Q: What does ML-r2SCAN give for a-(SiO₂)₀.₆₈₃(La₂O₃)₀.₂₂(BaO)₀.₀₉₈ (remark: a learned potential made the glass)?
A: The static dielectric constant is 11.8.

Q: What does ML-r2SCAN+U and HSE06 give for Ba2ZrWO6 (space group I4/mmm)?
A: The electronic permittivity is 5.12.

Q: What does ML-r2SCAN with HSE06's shift give for a-(Al₂O₃)₀.₆₉₅(TeO₂)₀.₃₀₅ (remark: a learned potential made the glass; this method failed a lab check)?
A: The predicted Tauc gap is 4.36 eV.

Task: estimate the ML-r2SCAN+rVV10 result for SnMg₃Y₄Te₉Se (space group P3̄m1) (temp. 300 K).
Answer: isotopically pure lattice thermal conductivity 1.59 W/(m K)

Task: estimate the ML-r2SCAN+rVV10 result for Mo(110) on top of Al-ended 211 MAX-structured V₂AlC(0001) (remark: this method failed a lab check).
Answer: work of separation 4.54 J/m²

Task: estimate the ML-r2SCAN result for a-Ge₅₃Si₂₃Te₁₃Se₁₁ (remark: a learned potential made the glass).
Answer: static dielectric constant 19.4

Task: estimate the ML-PBEsol result for ordered BaZn₂Si₀.₇₅Sn₀.₂₅Ir (space group P4/mmm).
Answer: energy of formation -0.43 eV/atom

Q: What does an ML model of an optimally tuned hybrid with spin-orbit coupling give for RbAgHfS3 (space group P21/m)?
A: The predicted band gap is 2.31 eV.

Q: What does ML-r2SCAN+rVV10 give for amorphous Ti54Se46 oxide (remark: a learned potential made the glass)?
A: The Young's modulus is 63 GPa.

Task: estimate the ML-r2SCAN+rVV10 with HSE06 band edges result for monoclinic TaSb₂(001)/monoclinic LaTaO₄(100) (remark: this method failed a lab check).
Answer: electron barrier 0.40 eV

Task: estimate the ML-r2SCAN+rVV10 with HSE06 band edges result for Fe(110) on top of β-YF3-structured YF₃(010).
Answer: electron barrier 3.59 eV

Q: What does ML-r2SCAN+rVV10 with HSE06 band edges give for monolayer Sb2Te3 on Nb(110) (remark: this method failed a lab check)?
A: The electron barrier is -0.17 eV.